# Output of a DFT surrogate for possibly hypothetical materials (not calculations)

[ML-r2SCAN] In (Fm-3m), (111) surface: adsorption energy of CO by r2SCAN = -0.20 eV
[ML-r2SCAN with hybrid band edges] InGaSb2 with an a-Si0.6Al0.4O1.54N0.17 overlayer (remark: a learned potential made the glass; this method failed a lab check): electron barrier = 4.04 eV
[ML-r2SCAN] amorphous B20.1K8.8Si8Al5O58.1 (remark: a learned potential made the glass): static dielectric constant = 5.11
[ML-HSE06] MgSbO(PO4) (P-1), (010) surface, from the bulk band edges: ionization energy = 7.78 eV
[ML-r2SCAN+rVV10] BiNiSe (P213), (110) surface: surface energy = 0.88 J/m²
[ML-HSE06] LiCdNp2O8 (Fdd2): electronic permittivity = 4.39
[ML-r2SCAN+rVV10] monoclinic SrNb2O6(010)/cubic RuGe(110) (remark: this method failed a lab check): work of separation = 1.01 J/m²
[an ML model of a dielectric-dependent hybrid + spin-orbit coupling] β-Al0.5In0.5GaO3/β-Al0.75In0.25GaO3 heterojunction, coherently strained to (−201)-oriented β-Al1.5Ga0.5O3 (remark: this method failed a lab check): hole barrier from the first layer into the second = 0.38 eV
[ML-r2SCAN, quasi-harmonic to first order] ScTaAc3Co (P213): mean linear thermal expansion at 300 K by r2SCAN = 10.2 10⁻⁶/K
[ML-r2SCAN+rVV10] orthorhombic ZrO2(100)/tetragonal ZnF2(110) (remark: this method failed a lab check): work of separation = 1.44 J/m²
[ML-r2SCAN] Cu2ZrAl (Ibam), (110) surface: work function = 4.12 eV
[ML-r2SCAN] AlZnTeCO4 (Pbam), (201) surface, from the bulk band edges: ionization energy = 5.87 eV
[ML-HSE06] Hg5Ga2S8 (P-4): formation energy = -0.43 eV per atom
[ML-r2SCAN] platinum(II) oxide (P42/mmc): electronic permittivity = 11.6
[ML-r2SCAN+rVV10] Fr2NaSbCl6 (P-3m1) (remark: without LO-TO splitting): highest zone-center phonon = 280 cm⁻¹
[ML-r2SCAN] Ti2Mn (R-3m), one manganese and one titanium atom with their lattice sites swapped, charge: 0: energy to exchange two nearby atoms = 0.78 eV